Formula; Symmetry; Method; Eg (r2SCAN, no SOC) [eV]
Cs8K3NaTl4Cl24; Pm; ML-r²SCAN; 2.35
sodium lithium thorium sulfide (Na2Li2ThS4); #12; ML-r²SCAN; 3.02